Machine-learning estimates, not calculations

the Ag(110)/Mo3Ga(111) interface was studied in surrogate r²SCAN+rVV10, where its work of separation W_sep equals 2.89 J/m2. the Re(10-10)/TmMg(100) interface was studied in surrogate r²SCAN+rVV10, where its work of separation W_sep equals 3.6 J/m2. Within surrogate r²SCAN+rVV10, Pm-3m MgAg(100) on Pmmn Ag3Sn(001) is found to have a work of separation W_sep of 1.68 J/m2. the Ir4Si5(001)/Li(110) interface was studied in surrogate r²SCAN+rVV10, where its work of separation W_sep equals 2.56 J/m2. Within surrogate r²SCAN+rVV10, Ccce AuSn4(110) on I4/mmm Ca4Sb2O(001) (remark: this method failed a lab check: work of separation) is found to have a work of separation W_sep of 0.85 J/m2. Within surrogate r²SCAN+rVV10, the Mo(110)/Ti4O5(001) interface is found to have a work of separation W_sep of 2.91 J/m2. Within surrogate r²SCAN+rVV10, the CuAlS2(110)/ErAuSn(110) interface is found to have a work of separation W_sep of 1.32 J/m2. the Ni3Sn4(100)/ErMg(100) interface was studied in surrogate r²SCAN+rVV10, where its work of separation W_sep equals 3.33 J/m2. the WC(10-10)/CuAu(101) interface was studied in surrogate r²SCAN+rVV10, where its work of separation W_sep equals 2.91 J/m2. Within surrogate r²SCAN+rVV10, the Cu3TaS4(110)/SrTiO3(110) interface is found to have a work of separation W_sep of 0.88 J/m2. the NbSe2(0001)/Ta3B2(111) interface was studied in surrogate r²SCAN+rVV10, where its work of separation W_sep equals 2.2 J/m2. the Ar(110)/La2O2Te(101) interface was studied in surrogate r²SCAN+rVV10, where its work of separation W_sep equals 0.14 J/m2. the Hf3Ge2(100)/Ca2Ta2O7(100) interface was studied in surrogate r²SCAN+rVV10 (remark: this method failed a lab check: work of separation), where its work of separation W_sep equals 1.85 J/m2. Within surrogate r²SCAN+rVV10, Fm-3m HoAs(100) on Im-3m Fe(110) is found to have a work of separation W_sep of 2.23 J/m2. Within surrogate r²SCAN+rVV10, the GeAsSe(001)/ZnGa2S4(100) interface is found to have a work of separation W_sep of 0.23 J/m2. Pm-3m AuZn(110) on P6/mmm YSi2(10-11) was studied in surrogate r²SCAN+rVV10, where its work of separation W_sep equals 1.92 J/m2. Pm-3m VRh3(100) on Pm-3m Cu3Au(100) was studied in surrogate r²SCAN+rVV10, where its work of separation W_sep equals 5.12 J/m2. Within surrogate r²SCAN+rVV10, the BeO(0001)B/InGaSb2(100) [zincblende (110)] interface is found to have a work of separation W_sep of 0.49 J/m2. Within surrogate r²SCAN+rVV10, Ia-3 Pr2O3(100) on Pna21 BiInO3(110) is found to have a work of separation W_sep of 1.98 J/m2. the ScAlCO(01-12)/ZnGeN2(100) interface was studied in surrogate r²SCAN+rVV10, where its work of separation W_sep equals 1.59 J/m2. the Pt(110)/wurtzite CuI(0001)B interface was studied in surrogate r²SCAN+rVV10 (remark: this method failed a lab check: work of separation), where its work of separation W_sep equals 1.44 J/m2. Within surrogate r²SCAN+rVV10, a Pd(111)/fluorite-structured NiSi2(110) stack (remark: this method has passed no lab check, and failed one on pairs that react) is found to have a work of separation W_sep of 4.07 J/m2. the PdCoO2(01-12)/tetragonal BaTiO3(110) interface was studied in surrogate r²SCAN+rVV10 (remark: this method failed a lab check: work of separation), where its work of separation W_sep equals 0.98 J/m2. the TiTc(110)/LaZn5(11-21) interface was studied in surrogate r²SCAN+rVV10, where its work of separation W_sep equals 3.06 J/m2.